InxGa1−xAs (x = 0.875)/In0.8125Al0.125Ga0.0625As, pseudomorphic on In0.375Ga0.625As(001) | ML-HSE06+SOC (remark: this method failed a lab check) | electron barrier from the first layer into the second: 0.2 eV
Ga5N3Se3 (Pmm2) | ML-HSE06 with spin-orbit coupling where it matters, averaged at 300 K, over all directions | mean hole mass in HSE06: 0.7 mₑ
Cs3MoF6 (Fm-3m, cubic) | ML-r2SCAN+U+rVV10 | mean electron mass: 0.5 electron masses
In0.75Al0.1875Ga0.0625As0.75Sb0.25/InxAl1−xP (x = 0.9375), pseudomorphic on InP(001) | ML-HSE06+SOC (remark: this method failed a lab check) | electron barrier from the first layer into the second: 0.2 eV